1. TaCr2 contact on GaSb(110): ML-DFT (r2SCAN) interfacial energy 1.07 J m⁻²